Surrogate-model predictions.

At the ML-DFT-r2SCAN level, Pt$_4$Cu$_3$MgO$_{12}$ (Ama2, no. 40) shows a hole mass of 4.0 m_e.

At the ML-r²SCAN+rVV10 level, Ba4SeO3 (Cmmm) shows a hole mass of 0.95 m_e.

According to ML-r²SCAN+rVV10, LiH$_{18}$C$_{10}$N$_3$O (C2, no. 5) has a hole mass of 7.6 m_e.

At the ML-DFT-r2SCAN level, In2CeZrO6 (C2/m) shows a hole mass of 7.5 m_e.